Estimated by a model fitted to DFT

Na(111) on top of WN(10-10)
functional: surrogate r2SCAN+rVV10
interface separation energy: 1.2 J/m²